{"compound": "Cs2Te3", "space_group": "Cmc21", "system": "interstitial H", "method": "ML-DFT-HSE06", "remark": "further charges may be stable", "trap level E_t − E_v (-1/0) [eV]": 1.00}
{"compound": "Li2Pt(BrO3)6", "space_group": "No. 143", "system": "Mg(Li)", "method": "ML-DD-RSH-CAM", "remark": "further charges may be stable", "trap level E_t − E_v (-1/0) [eV]": 3.91}
{"compound": "ScAlTeO6", "space_group": "No. 163", "system": "N(O)", "method": "ML-DFT-HSE06", "remark": "further charges may be stable", "trap level E_t − E_v (-1/0) [eV]": 2.88}
{"compound": "WSe2", "space_group": "No. 160", "system": "N(Se)", "method": "ML-r²SCAN+rVV10 with HSE06 band edges", "remark": "further charges may be stable", "trap level E_t − E_v (-1/0) [eV]": 0.21}
{"compound": "Al2B2MoS10", "space_group": "No. 113", "system": "P(S)", "method": "ML-DFT-HSE06", "remark": "further charges may be stable", "trap level E_t − E_v (-1/0) [eV]": 1.18}
{"compound": "ScVO4", "space_group": "No. 63", "system": "Cu(V)", "method": "ML-DFT-HSE06", "remark": "further charges may be stable", "trap level E_t − E_v (-1/0) [eV]": 1.95}
{"compound": "CdAuS2", "space_group": "No. 2", "system": "Au(i)", "method": "ML-DFT-HSE06", "remark": "further charges may be stable", "trap level E_t − E_v (-1/0) [eV]": 1.36}
{"compound": "Tl2CdGeSe4", "space_group": "No. 121", "system": "V(Tl)", "method": "ML-r²SCAN+rVV10 with HSE06 band edges", "remark": "further charges may be stable", "trap level E_t − E_v (-1/0) [eV]": 0.00}
{"compound": "Y3InO6", "space_group": "No. 148", "system": "Ru(In)", "method": "ML-r²SCAN with HSE06 band edges", "remark": "further charges may be stable", "trap level E_t − E_v (-1/0) [eV]": 4.37}
{"compound": "KDyS2", "space_group": "No. 166", "system": "N(S)", "method": "ML-r²SCAN+rVV10 with HSE06 band edges", "remark": "further charges may be stable; 4f levels left out", "trap level E_t − E_v (-1/0) [eV]": 0.83}
{"compound": "LaNbNi2Sn2", "space_group": "No. 31", "system": "V(Ni)", "method": "ML-DD-RSH-CAM", "remark": "further charges may be stable", "trap level E_t − E_v (-1/0) [eV]": 0.29}
{"compound": "In2Al3N5", "space_group": "No. 4", "system": "V(N)", "method": "ML-DD-RSH-CAM", "remark": "further charges may be stable", "trap level E_t − E_v (-1/0) [eV]": 3.63}
{"compound": "Ba2CN2", "space_group": "No. 139", "system": "N(i)", "method": "ML-r²SCAN with HSE06 band edges", "remark": "further charges may be stable", "trap level E_t − E_v (-1/0) [eV]": 1.09}
{"compound": "SiP2O7", "space_group": "No. 176", "system": "Al(Si)", "method": "ML-r²SCAN with HSE06 band edges", "remark": "further charges may be stable", "trap level E_t − E_v (-1/0) [eV]": 1.97}
{"compound": "InF3", "space_group": "No. 167", "system": "Mg(In)", "method": "ML-DFT-HSE06", "remark": "further charges may be stable", "trap level E_t − E_v (-1/0) [eV]": 1.41}
{"compound": "Na3Ag3W2O6F6", "space_group": "No. 148", "system": "Nb(W)", "method": "ML-DFT-HSE06", "remark": "further charges may be stable", "trap level E_t − E_v (-1/0) [eV]": 0.90}